Estimates for ideal, clean interfaces

P6/mmm CoSn(20-21) on I4/mmm TiH2(101) | ML-r2SCAN+rVV10 | work of interfacial separation: 2 J m⁻²
P4_2/mnm ZnF2(110)/F-43m SiC(110) interface | ML-r2SCAN+rVV10 | work of interfacial separation: 2.4 J m⁻²
Fd-3m MgCu2(110) on P3221 SiO2(10-11) | ML-r2SCAN+rVV10 (remark: this method failed a lab check: work of separation) | work of interfacial separation: 2.7 J m⁻²
P6/mmm LaGa2(0001)/P4/mmm TiAl(001) interface | ML-r2SCAN+rVV10 | work of interfacial separation: 3.7 J m⁻²
Pm-3m MgPd(100)/Pn-3m SiC2N4(111) interface | ML-r2SCAN+rVV10 (remark: this method failed a lab check: work of separation) | work of interfacial separation: 1.3 J m⁻²
Fm-3m PbSe(100)/Pm-3m SrTiO3(100) interface | ML-r2SCAN+rVV10 | work of interfacial separation: 0.6 J m⁻²
Li(110)/WO2(111) interface | ML-r2SCAN+rVV10 (remark: this method has passed no lab check, and failed one on pairs that react) | work of separation (WoS): 1.9 J m⁻²
P-3m1 La2O3(0001)/Pnma SrGd2O4(001) interface | ML-r2SCAN+rVV10 | work of interfacial separation: 1.2 J m⁻²
C2/m Gd3BiO3(20-1)/P-3m1 La2O2Se(0001) interface | ML-r2SCAN+rVV10 | work of interfacial separation: 1.5 J m⁻²
Cmcm Zr3AlN(001)/I4/mmm Bi2O2Se(103) interface | ML-r2SCAN+rVV10 (remark: this method failed a lab check: work of separation) | work of interfacial separation: 2.8 J m⁻²
Pna2_1 CdP2(110)/Pnnm RuP2(001) interface | ML-r2SCAN+rVV10 | work of interfacial separation: 1.9 J m⁻²
Ni(001)/Al2SiO5(101) interface | ML-r2SCAN+rVV10 (remark: this method failed a lab check: a work of adhesion's change between two substrates) | work of separation (WoS): 1.2 J m⁻²
Fe(110)/Zr-terminated SrZrO3(101) interface | ML-r2SCAN+rVV10 (remark: this method failed a lab check: a work of adhesion's change between two substrates) | work of separation (WoS): 1.7 J m⁻²
Pnma Cr3C2(001) on Pnma Ba3GeO(010) | ML-r2SCAN+rVV10 (remark: this method failed a lab check: work of separation) | work of interfacial separation: 1.4 J m⁻²
Pm-3m LaPd3(110)/R3m GeTe(11-20) interface | ML-r2SCAN+rVV10 (remark: this method failed a lab check: work of separation) | work of interfacial separation: 2.4 J m⁻²
V(110)/AlN(11−20) interface | ML-r2SCAN+rVV10 (remark: this method failed its lab check) | work of separation (WoS): 3 J m⁻²
Ibam V6Si5(110)/C2/c SnNb2O6(001) interface | ML-r2SCAN+rVV10 (remark: this method failed a lab check: work of separation) | work of interfacial separation: 1.7 J m⁻²
Fm-3m HfB12(100)/P6_3/mmc Ho(10-10) interface | ML-r2SCAN+rVV10 | work of interfacial separation: 4.3 J m⁻²
Fm-3m YSb(100)/I4/mmm SnF4(001) interface | ML-r2SCAN+rVV10 (remark: this method failed a lab check: work of separation) | work of interfacial separation: 0.9 J m⁻²
RuAl(110)/PtSi(011) interface | ML-r2SCAN+rVV10 (remark: this method has passed no lab check, and failed one on pairs that react) | work of separation (WoS): 3.1 J m⁻²
Pnma PdSi(011)/P4_2/nmc ZrO2(001) interface | ML-r2SCAN+rVV10 (remark: this method failed a lab check: work of separation) | work of interfacial separation: 1.4 J m⁻²
AgMg(110)/C49-type TiSi2(010) interface | ML-r2SCAN+rVV10 (remark: this method has passed no lab check, and failed one on pairs that react) | work of separation (WoS): 2.1 J m⁻²
Pbcn BiVO4(001) on Pnma Ca2GeO4(010) | ML-r2SCAN+rVV10 | work of interfacial separation: 1.4 J m⁻²
Pm-3m HfIr3(111)/P-3m1 Ta2C(0001) interface | ML-r2SCAN+rVV10 | work of interfacial separation: 6.1 J m⁻²
Pm-3m PdCu3(111) on I4/mmm WSi2(110) | ML-r2SCAN+rVV10 | work of interfacial separation: 3.8 J m⁻²
F-43m NiMnSb(100)/I4/mmm HfH2(101) interface | ML-r2SCAN+rVV10 | work of interfacial separation: 2.6 J m⁻²
AgMg(110)/Bi2O3(010) interface | ML-r2SCAN+rVV10 (remark: this method failed a lab check: a work of adhesion's change between two substrates) | work of separation (WoS): 0.8 J m⁻²
Fm-3m ZrC(100)/Pm-3m Ti3AlC(100) interface | ML-r2SCAN+rVV10 | work of interfacial separation: 2.8 J m⁻²
Pnma ZrPtGe(001)/P6_3/mmc Zn(10-10) interface | ML-r2SCAN+rVV10 | work of interfacial separation: 2.4 J m⁻²
Pm-3m MgPd(100) on P42/mnm CrO2(101) | ML-r2SCAN+rVV10 | work of interfacial separation: 3 J m⁻²
Cmcm CaTi2O4(010)/Fm-3m TiN(100) interface | ML-r2SCAN+rVV10 | work of interfacial separation: 2.3 J m⁻²
I-42d AgGaTe2(101)/Cmce KO(010) interface | ML-r2SCAN+rVV10 | work of interfacial separation: 0.3 J m⁻²